Crystal, Symmetry, Theory, Remark, Result
samarium cobalt germanide (SmCoGe2), "Cmcm, #63", ML-r2SCAN, -, imaginary dielectric function ε2 (interband only) at 5 eV 11
Ge5RhZn6, "Cmmm, #65", ML-r2SCAN, -, reflectivity for light of wavelength 450 nm 61 %
Sr2Pd2Pt2Si3, I-4m2, ML-r2SCAN, -, electrical resistivity times electron mean free path (ρ·λ) for transport along the best axis 12 ×10⁻¹⁶ Ω m²
cesium lithium zinc hydride (Cs4LiZn3H11), "Cm, #8", ML-r²SCAN + spin-orbit coupling, -, conduction band spin splitting parameter αc 0.104 eV Å
RbAgGeF6, "P312, #149", ML-HSE06, -, estimated direct band gap with SOC 4.9 eV
Fe4IrZn5, Pmmm, ML-r2SCAN, -, Debye-averaged speed of sound 2.7 km/s
Hf3Se2Ge3, "Cmcm, #63", ML-r2SCAN, -, electrical resistivity times electron mean free path (ρ·λ) for transport along the best axis 25 ×10⁻¹⁶ Ω m²
intermetallic HfZrVPd, "F-43m, #216", ML-r2SCAN, -, N(EF) including spin-orbit coupling 0.7 per eV per atom
Sc3Cr3Si8Ru4Rh4, "I-43m, #217", ML-r2SCAN, -, longitudinal wave speed cL 6.6 km/s
intermetallic YAuGa3, "I4mm, #107", ML-r2SCAN, "probably metallic, and in good metals electrons carry most of the heat", glass limit of κ_lat 0.64 W m⁻¹ K⁻¹
Rb2NaMnO4, P21/m, ML-r²SCAN+U, -, Young's modulus E 44 GPa
bismuth rhodium selenide (BiRhSe4), "C2/m, #12", ML-r²SCAN+rVV10, -, real relative permittivity (n² − k²) at 633 nm 14